Estimates, from a fitted model

# ML-estimated E_g [eV]; ML-estimated Debye temperature Θ_D [kelvins]; ML-estimated formation enthalpy per atom [eV/atom]; ML-estimated thermal conductivity λ [W/(m K)]
K2MgGe3O8 5.3, 394, -2.23, 2.28
CuBr3C2N 2.6, 148, 0.01, 1.29
Cs4CdBi2Cl12 3.2, 158, -1.67, 0.318
In2Si1.98Ge0.02O7 5.1, 535, -2.56, 6.9
rhombohedral ErAgS2 (R-3m, No. 166) 2.6, 219, -1.53, 1.24
Ca2ZnTeO6 4.3, 475, -2.37, 2.60
Sn3Se4Cl 1.1, 176, -0.54, 0.85
Ba0.0075La0.375Li0.375O3Sr0.2425Ti 3.3, 562, -3.38, 1.84